Estimated by a model fitted to DFT

film of R-3c neodymium aluminate (10-14) on Pca21 zirconia(100) / ML-estimated r²SCAN+rVV10 / work of separation per unit area 2.45 J/m²
film of R-3m strontium nitride bromide (10-14) on Pm-3m cesium lead fluoride (110) / ML-estimated r²SCAN+rVV10 / work of separation per unit area 0.71 J/m²
film of P212121 arsenic pentoxide (100) on Fm-3m lead sulfide (100) / ML-estimated r²SCAN+rVV10 / work of separation per unit area 1.28 J/m²
Pnma CaZrO3(001) on Fd-3m Mg2GeO4(110) / ML-estimated r²SCAN+rVV10 / work of separation per unit area 2.99 J/m²
film of Pm-3m LaZn(100) on I-4 CZTS(100) / ML-estimated r²SCAN+rVV10 (remark: this method failed a lab check: work of separation) / work of separation per unit area 2.95 J/m²
Fm-3m Co(110) on I4/mmm Ba2ZrS4(001) / ML-estimated r²SCAN+rVV10 (remark: this method failed a lab check: work of separation) / work of separation per unit area 1.26 J/m²
nickel(001) in contact with osmium diboride (110) (ruthenium diboride structure) / ML-estimated r²SCAN+rVV10 (remark: this method has passed no lab check, and failed one on pairs that react) / interface separation energy 4.26 J/m²
C2/c Cu6Sn5(001) on I4/mmm In(001) / ML-estimated r²SCAN+rVV10 / work of separation per unit area 1.59 J/m²
film of Cmce gallium(111) on Cmcm zirconium disilicide (021) / ML-estimated r²SCAN+rVV10 / work of separation per unit area 1.74 J/m²
Fm-3m Rh(110) on Pm-3m LaZn(110) / ML-estimated r²SCAN+rVV10 / work of separation per unit area 4.23 J/m²
Fm-3m Pt(110) on P-3m1 Ti2O(01-11) / ML-estimated r²SCAN+rVV10 / work of separation per unit area 4.82 J/m²
film of Pm-3m ruthenium aluminide (100) on Cmc21 aluminum tetraoxycarbide (010) / ML-estimated r²SCAN+rVV10 (remark: this method failed a lab check: work of separation) / work of separation per unit area 1.9 J/m²
film of Fd-3m zinc thioaluminate (111) on Fm-3m rubidium hexachloroplatinate (111) / ML-estimated r²SCAN+rVV10 / work of separation per unit area 0.72 J/m²
film of Fm-3m lithium oxide (111) on P42/mnm zinc fluoride (101) / ML-estimated r²SCAN+rVV10 / work of separation per unit area 0.64 J/m²
film of I4/mmm Sr4P2O(110) on F-43m NbRuSb(110) / ML-estimated r²SCAN+rVV10 / work of separation per unit area 1.31 J/m²
film of P213 cobalt monosilicide (110) on Cmce cobalt digermanide (110) / ML-estimated r²SCAN+rVV10 / work of separation per unit area 3.13 J/m²
aluminum(111) in contact with W-terminated ditungsten boride (001) (CuAl2 structure) / ML-estimated r²SCAN+rVV10 (remark: this method has passed no lab check, and failed one on pairs that react) / interface separation energy 4.41 J/m²
film of Pm-3n Nb3Te(110) on Pm-3m ErMg(110) / ML-estimated r²SCAN+rVV10 / work of separation per unit area 3.08 J/m²
lanthanum(001) in contact with lithium gallate (010) (β-NaFeO2 structure) / ML-estimated r²SCAN+rVV10 (remark: this method failed a lab check: a work of adhesion's change between two substrates) / interface separation energy 2.23 J/m²
film of Pm-3m PdCu3(110) on Fm-3m xenon(110) / ML-estimated r²SCAN+rVV10 (remark: this method failed a lab check: work of separation) / work of separation per unit area 0.31 J/m²
film of Pm-3m TiIr3(111) on P-3m1 tin disulfide (0001) / ML-estimated r²SCAN+rVV10 (remark: this method failed a lab check: work of separation) / work of separation per unit area 2.08 J/m²
film of P-4m2 Si3Ge(112) [diamond structure (110)] on P63mc aluminum nitride (11-20) / ML-estimated r²SCAN+rVV10 / work of separation per unit area 2.24 J/m²
Cmcm NbB(010) on R-3m PtCoO2(11-20) / ML-estimated r²SCAN+rVV10 / work of separation per unit area 4.15 J/m²
film of R-3c iridium trifluoride (0001) on P21 ditellurium pentoxide (001) / ML-estimated r²SCAN+rVV10 / work of separation per unit area 0.86 J/m²